According to ML-DFT (r2SCAN), Al2RhMg3 in P4/mmm has a DOS at the Fermi level of 0.331 per eV per atom.
At the ML-DFT (r2SCAN) level, Zn3Mg2Sb3 in Pmmm shows a DOS at the Fermi level of 0.269 per eV per atom.